Properties predicted by machine learning for known or invented materials (not first-principles results):

When Nb₃B₂(100) (P4/mbm) grown on ZnSnP₂(110) (I-42d) is calculated with ML-r²SCAN+rVV10 (remark: this method failed a lab check), the work of separation per unit area is 3.14 J m⁻².
We ran ML-r²SCAN+rVV10 on CdO(100) (Fm-3m) grown on AlGa₃N₄(010) (Cm) [wurtzite (11-20)] (remark: this method failed a lab check) and found that its work of separation per unit area is 1.66 J m⁻².
We ran ML-r²SCAN+rVV10 on TaRu(101) (P4/mmm) grown on SrSnO₃(110) (Pm-3m) (remark: this method failed a lab check) and found that its work of separation per unit area is 3.39 J m⁻².
We ran ML-r²SCAN+rVV10 on Nb₂O₅(100) (C2/c) grown on YScO₃(110) (Pnma) (remark: this method failed a lab check) and found that its work of separation per unit area is 1.85 J m⁻².
We ran ML-r²SCAN+rVV10 on Fm-3m NaF(100) on Pmn21 Cu2HgSiS4(010) (remark: this method failed a lab check) and found that its work of separation per unit area is 0.24 J m⁻².
We ran ML-r²SCAN+rVV10 on Ag(100) (Fm-3m) grown on WN(10-10) (P-6m2) (remark: this method failed a lab check) and found that its work of separation per unit area is 1.29 J m⁻².
When Pm-3m YPd3(110) on Pnnm In4Te3(100), fit 2 is calculated with ML-r²SCAN+rVV10 (remark: this method failed a lab check), the work of separation per unit area is 2.19 J m⁻².
When BaB₂Se₆(001) (Cmce) grown on LaAlO₃(110) (Pm-3m) is calculated with ML-r²SCAN+rVV10 (remark: this method failed a lab check), the work of separation per unit area is 0.47 J m⁻².
When MoO₃(100) (Pnma) grown on ZrO₂(101) (P4₂/nmc) is calculated with ML-r²SCAN+rVV10 (remark: this method failed a lab check), the work of separation per unit area is 0.44 J m⁻².
We ran ML-r²SCAN+rVV10 on TiN(100) (Fm-3m) grown on MoS₂(0001) (P6₃/mmc) (remark: this method failed a lab check) and found that its work of separation per unit area is 0.80 J m⁻².
When Bi₂OS₂(001) (P4/nmm) grown on CdS(100) (F-43m), fit 2 is calculated with ML-r²SCAN+rVV10 (remark: this method failed a lab check), the work of separation per unit area is 0.51 J m⁻².
When F-43m GaN(110) on P21/c HfO2(11-1) is calculated with ML-r²SCAN+rVV10 (remark: this method failed a lab check), the work of separation per unit area is 1.91 J m⁻².
We ran ML-r²SCAN+rVV10 on Mg(0001) (P6₃/mmc) grown on Fe₄N(111) (Pm-3m) (remark: this method failed a lab check) and found that its work of separation per unit area is 2.73 J m⁻².
When Ag(100) (Fm-3m) grown on AlAs(110) (F-43m) is calculated with ML-r²SCAN+rVV10 (remark: this method failed a lab check), the work of separation per unit area is 1.10 J m⁻².
We ran ML-r²SCAN+rVV10 on Ti₂GaC(0001) (P6₃/mmc) grown on BaCu₂O₂(100) (I4₁/amd) (remark: this method failed a lab check) and found that its work of separation per unit area is 3.21 J m⁻².
When PbTi₃O₇(100) (P2₁/m) grown on CuGaS₂(101) (I-42d) is calculated with ML-r²SCAN+rVV10 (remark: this method failed a lab check), the work of separation per unit area is 0.70 J m⁻².
We ran ML-r²SCAN+rVV10 on LaOF(101) (P4/nmm) grown on KCuO₂(010) (Cmcm) (remark: this method failed a lab check) and found that its work of separation per unit area is 0.30 J m⁻².
We ran ML-r²SCAN+rVV10 on BaZrN₂(001) (P4/nmm) grown on ScSi(111) (Cmcm) (remark: this method failed a lab check) and found that its work of separation per unit area is 0.80 J m⁻².
We ran ML-r²SCAN+rVV10 on P-6m2 MoP(10-11) on Pnnm CuSe2(101) (remark: this method failed a lab check) and found that its work of separation per unit area is 2.31 J m⁻².
When P4mm BaTiO3(110) on P-3m1 TiSe2(0001) is calculated with ML-r²SCAN+rVV10 (remark: this method failed a lab check), the work of separation per unit area is 0.34 J m⁻².
We ran ML-r²SCAN+rVV10 on P-4m2 Si3Ge(112) [diamond structure (110)] on I4/mcm Mo5Ge3(110) (remark: this method failed a lab check) and found that its work of separation per unit area is 3.20 J m⁻².
We ran ML-r²SCAN+rVV10 on MoP(10-10) (P-6m2) grown on SiC(110) (F-43m) (remark: this method failed a lab check) and found that its work of separation per unit area is 2.71 J m⁻².
When I-42d ZnSnAs2(110) on P3221 SiO2(10-10) is calculated with ML-r²SCAN+rVV10 (remark: this method failed a lab check), the work of separation per unit area is 1.57 J m⁻².
When NbN(100) (Fm-3m) grown on Gd₃NbO₇(100) (Cmcm) is calculated with ML-r²SCAN+rVV10 (remark: this method failed a lab check), the work of separation per unit area is 1.21 J m⁻².